{"compound": "tetragonal BPO4 (boron phosphate)", "space_group": "I-4", "system": "B-site Ge (Ge_{B})", "method": "ML-r2SCAN with HSE06 band edges", "remark": "further charges may be stable", "acceptor ionization energy (0/-) [eV]": 5.6}
{"compound": "tetragonal AgGaGeS4 (AGGS)", "space_group": "I-4", "system": "Ge-site Sb (Sb_{Ge})", "method": "ML-HSE06 hybrid DFT", "remark": "further charges may be stable", "acceptor ionization energy (0/-) [eV]": 1.8}
{"compound": "tetragonal BaCaTe4", "space_group": "P4/nbm", "system": "Te-site P (P_{Te})", "method": "ML-r2SCAN+rVV10 with HSE06 band edges", "remark": "further charges may be stable", "acceptor ionization energy (0/-) [eV]": 0.0}
{"compound": "ZnFe2F8", "space_group": "P21/c", "system": "Mn on Zn's site", "method": "ML-DD-RSH-CAM", "remark": "further charges may be stable", "acceptor ionization energy (0/-) [eV]": 7.1}
{"compound": "cubic ScNiSb", "space_group": "F-43m", "system": "Sb-site Ga (Ga_{Sb})", "method": "ML-HSE06 hybrid DFT", "remark": "further charges may be stable", "acceptor ionization energy (0/-) [eV]": 0.0}
{"compound": "monoclinic Cs3Y(PO4)2", "space_group": "P21", "system": "Y-site Eu (Eu_{Y})", "method": "ML-DD-RSH-CAM", "remark": "further charges may be stable", "acceptor ionization energy (0/-) [eV]": 5.5}
{"compound": "monoclinic AlZn3Te2S2", "space_group": "C2", "system": "Al-site Mg (Mg_{Al})", "method": "ML-DD-RSH-CAM", "remark": "further charges may be stable", "acceptor ionization energy (0/-) [eV]": 0.4}
{"compound": "orthorhombic KCu2NbS4", "space_group": "Ama2", "system": "K vacancy (V_{K})", "method": "ML-r2SCAN+rVV10 with HSE06 band edges", "remark": "further charges may be stable", "acceptor ionization energy (0/-) [eV]": 0.3}
{"compound": "tetragonal Ti15GeO32", "space_group": "P-4m2", "system": "interstitial Ge (Ge_{i})", "method": "ML-r2SCAN with HSE06 band edges", "remark": "further charges may be stable", "acceptor ionization energy (0/-) [eV]": 3.6}
{"compound": "L-Mg2NF", "system": "N-site C (C_{N})", "method": "ML-HSE06 hybrid DFT", "remark": "further charges may be stable", "acceptor ionization energy (0/-) [eV]": 1.7}
{"compound": "rhombohedral CaSnF6", "space_group": "R-3", "system": "Sn-site Sb (Sb_{Sn})", "method": "ML-r2SCAN with HSE06 band edges", "remark": "further charges may be stable", "acceptor ionization energy (0/-) [eV]": 6.1}
{"compound": "orthorhombic TeO2 (tellurium dioxide)", "space_group": "Fdd2", "system": "Te-site Cl (Cl_{Te})", "method": "ML-r2SCAN with HSE06 band edges", "remark": "further charges may be stable", "acceptor ionization energy (0/-) [eV]": 1.8}
{"compound": "Cd3SeS2", "space_group": "Fdd2", "system": "Li on Cd's site", "method": "ML-r2SCAN+rVV10 with HSE06 band edges", "remark": "further charges may be stable", "acceptor ionization energy (0/-) [eV]": 0.2}
{"compound": "triclinic IrV3O9", "space_group": "P-1", "system": "O vacancy (Vac_{O})", "method": "ML-HSE06 hybrid DFT", "remark": "further charges may be stable", "acceptor ionization energy (0/-) [eV]": 1.3}
{"compound": "rhombohedral KS (dipotassium disulfide)", "space_group": "R3m", "system": "S vacancy (V_{S})", "method": "ML-HSE06 hybrid DFT", "remark": "further charges may be stable", "acceptor ionization energy (0/-) [eV]": 2.6}
{"compound": "rhombohedral Sb2Te3 (antimony telluride)", "space_group": "R-3m", "system": "Sb-site Sn (Sn_{Sb})", "method": "ML-HSE06 hybrid DFT", "remark": "further charges may be stable", "acceptor ionization energy (0/-) [eV]": 0.0}
{"compound": "Ba3(BO3)As", "space_group": "P63/mmc", "system": "Be on B's site", "method": "ML-DD-RSH-CAM", "remark": "further charges may be stable", "acceptor ionization energy (0/-) [eV]": 0.3}
{"compound": "trigonal Rb3NaBe2F8", "space_group": "P-3m1", "system": "F vacancy (V_{F})", "method": "ML-r2SCAN with HSE06 band edges", "remark": "further charges may be stable", "acceptor ionization energy (0/-) [eV]": 8.4}
{"compound": "monoclinic As2Te3 (arsenic telluride)", "space_group": "P21/c", "system": "interstitial As (As_{i})", "method": "ML-r2SCAN with HSE06 band edges", "remark": "further charges may be stable", "acceptor ionization energy (0/-) [eV]": 0.9}
{"compound": "trigonal SrRh2P2", "space_group": "P3221", "system": "Sr vacancy (V_{Sr})", "method": "ML-r2SCAN with HSE06 band edges", "remark": "further charges may be stable", "acceptor ionization energy (0/-) [eV]": 0.0}
{"compound": "LiAlSi2O6", "space_group": "C2/c", "system": "Fe on Al's site", "method": "ML-HSE06 hybrid DFT", "remark": "further charges may be stable", "acceptor ionization energy (0/-) [eV]": 4.2}
{"compound": "cubic In7GaP8", "space_group": "F-43m", "system": "Ga-site Fe (Fe_{Ga})", "method": "ML-r2SCAN+rVV10 with HSE06 band edges", "remark": "further charges may be stable", "acceptor ionization energy (0/-) [eV]": 0.8}
{"compound": "hexagonal lithium aluminum layered double hydroxide chloride", "system": "O-site N (N_{O})", "method": "ML-DD-RSH-CAM", "remark": "further charges may be stable", "acceptor ionization energy (0/-) [eV]": 5.1}
{"compound": "cubic MgTe2 (magnesium ditelluride)", "space_group": "Pa-3", "system": "Te-site I (I_{Te})", "method": "ML-r2SCAN+rVV10 with HSE06 band edges", "remark": "further charges may be stable", "acceptor ionization energy (0/-) [eV]": 1.2}
{"compound": "trigonal Ca5In2S7O", "space_group": "P-3m1", "system": "Ca vacancy (V_{Ca})", "method": "ML-r2SCAN with HSE06 band edges", "remark": "further charges may be stable", "acceptor ionization energy (0/-) [eV]": 0.7}
{"compound": "cubic KY3F10", "space_group": "Fm-3m", "system": "Y-site Mg (Mg_{Y})", "method": "ML-r2SCAN with HSE06 band edges", "remark": "further charges may be stable", "acceptor ionization energy (0/-) [eV]": 3.0}
{"compound": "orthorhombic Mg2Al4SnGeS8", "space_group": "Pmn21", "system": "Al-on-Mg antisite (Al_{Mg})", "method": "ML-r2SCAN with HSE06 band edges", "remark": "further charges may be stable", "acceptor ionization energy (0/-) [eV]": 2.5}
{"compound": "trigonal ScAsO4 (scandium arsenate)", "space_group": "P3121", "system": "interstitial O (O_{i})", "method": "ML-HSE06 hybrid DFT", "remark": "further charges may be stable", "acceptor ionization energy (0/-) [eV]": 3.5}
{"compound": "cubic ScPdSb", "space_group": "F-43m", "system": "Sb-site Sn (Sn_{Sb})", "method": "ML-r2SCAN with HSE06 band edges", "remark": "further charges may be stable", "acceptor ionization energy (0/-) [eV]": 0.0}
{"compound": "monoclinic SrTe2", "space_group": "C2/c", "system": "Te-site N (N_{Te})", "method": "ML-HSE06 hybrid DFT", "remark": "further charges may be stable", "acceptor ionization energy (0/-) [eV]": 0.3}
{"compound": "La3ZnAlS7", "space_group": "P63", "system": "Al on Zn's site", "method": "ML-r2SCAN with HSE06 band edges", "remark": "further charges may be stable", "acceptor ionization energy (0/-) [eV]": 2.5}
{"compound": "Li2HgI4", "space_group": "I-42m", "system": "O on I's site", "method": "ML-HSE06 hybrid DFT", "remark": "further charges may be stable", "acceptor ionization energy (0/-) [eV]": 1.1}